Approximate values: calculated results with some random noise added.

The approximate r²SCAN (VASP, relaxed) data give the segregation energy from the bulk for sample 2 of the a-Ti0.62(Si,Ge)0.38/Si0.5Ge0.5 junction with As-for-Ge substitution in the amorphous layer (site 5, coordination shell of 7 Ti) as -1.71 eV.
Estimated conduction band offset (GaAs less Ge) for the GaAs/Ge(001) interface (approximate r2SCAN): -0.07 eV.
Property: metastable transition level below conduction band (+2/+1); system: the V_N–H_i complex in GaN (remark: the atom fills the vacancy); approximate HSE06 value: about 0.6 eV.
If approximate HSE06 is used for interstitial H next to interstitial H in zinc-blende AlAs (F-43m), the resulting binding energy (positive if they attract) (Fermi level at the valence band's top) is about -0.09 eV.
In the approximate r2SCAN description of K migration by the interstitial mechanism in SnO (P4/nmm, tetragonal, charge +1), the migration barrier (within the (0 0 1) plane) is 0.63 eV.
The approximate r2SCAN prediction for the binding energy (positive if they attract) (Bi_Si(+1) + Cl_i(+1) → Bi_Si–Cl_i(+2)) of the Bi_Si–Cl_i complex in Si (remark: Bi_Si–Cl_i(+2) is lower with its parts further apart) is about -0.53 eV.
Evaluating the conduction band offset (Al0.5Ga0.5As less GaAs) for the interface of Al0.5Ga0.5As on GaAs(001) with approximate r2SCAN gives 0.28 eV.
With approximate r2SCAN, the lowest energy found relative to the nearest pair (charge +4, 5.08 Å apart) for the Mo_In–Si_In complex in cubic In2O3 is about 0.60 eV.
Applied to tetragonal BaO2 (001) on a cubic CdSe (100) substrate, approximate r²SCAN+rVV10 with HSE06 band edges gives the conduction offset (film less substrate) as 1.71 eV.
Result for La on Zr's site next to N on O's site in monoclinic ZrO2 (P21/c) (remark: the host may rearrange around La_Zr–N_O(+5); La_Zr–N_O(+5) may not be converged), approximate PBE0 level, binding energy (positive if they attract) (La_Zr(0) + N_O(+5) → La_Zr–N_O(+5)): 1.83 eV.
The approximate r2SCAN value of the segregation energy per defect for a Σ9(221) GB in copper with interstitial C at site 3 in a 2-fold supercell is -0.93 eV.
When the B_Be–F_O complex in wurtzite BeO (remark: B_Be–F_O can rearrange into a lower defect) is treated with approximate r2SCAN, the lowest energy found relative to the nearest pair (charge +2, 3.83 Å apart) is -0.3 eV.
We consider Si on Al's site next to a vacancy of O in alpha-Al2O3 (R-3c) (remark: Si_Al–v_O can rearrange into a lower defect), for which the approximate HSE06 binding energy (positive if they attract) (between neutral defects) is about 1.3 eV.
In this work, the activation energy of diffusion for Cu migration by the vacancy mechanism in Rh (Fm-3m, fcc, on Rh's site, paired with a vacancy of Rh) at the approximate r2SCAN level is 3.38 eV.
For reference, the approximate HSE06 transition level above valence band (+2/0) for a vacancy of Cd next to a vacancy of Te in zinc-blende CdTe (F-43m) is -0.11 eV.
We consider a (10-11) grain boundary in Ru with O in hole 1, for which the approximate r²SCAN (VASP, on a learned potential's structure, cutoff ev: 450, mesh ang: 32, semicore: True) segregation energy per defect is about -1.05 eV.
